formula; theory; remark; valence offset (film less substrate) [eV]
M'-GdTaO4(010) covered by cubic CdSe(110); ML-r²SCAN+rVV10 with HSE06 band edges; 4f levels left out; 2.53
rock-salt MgO(100) covered by cubic ZnS(100); ML-r²SCAN+rVV10 with HSE06 band edges; -; 1.35
orthorhombic CsPbBr3(010) covered by hexagonal MoSe2(0001); ML-r²SCAN+rVV10 with HSE06 band edges; -; 0.18
trigonal SiO2(10-10) covered by rhombohedral BiAlO3(11-20), fit 2; ML-r²SCAN+rVV10 with HSE06 band edges; -; 1.60
R-3m Bi4Te3(10-14) on F-43m ZnTe(111)A, fit 2; ML-r²SCAN+rVV10 with HSE06 band edges; -; 0.49
Fm-3m BaTe(100) on Fd-3m Ge(100); ML-r²SCAN+rVV10 with HSE06 band edges; -; -1.43
I-42m Cu2CdSnTe4(101) on Pnma SrCO3(101); ML-r²SCAN+rVV10 with HSE06 band edges; -; 2.79
cubic PbSe(110) covered by tetragonal LaCuOSe(102), fit 2; ML-r²SCAN+rVV10 with HSE06 band edges; -; 0.03
Cc Cu2GeS3(010) on I-42d AgAlSe2(103), fit 3; ML-r²SCAN+rVV10 with HSE06 band edges; -; 0.74
cubic Cs2PtCl6(111) covered by 4H SiC(10-10); ML-r²SCAN+rVV10 with HSE06 band edges; -; 1.16
tetragonal Bi2O2Se(112) covered by rhombohedral CuAlO2(01-12); ML-r²SCAN+rVV10 with HSE06 band edges; -; -0.34
hexagonal BeO(10-10) covered by zinc-blende ZnTe(110); ML-r²SCAN+rVV10 with HSE06 band edges; -; 3.26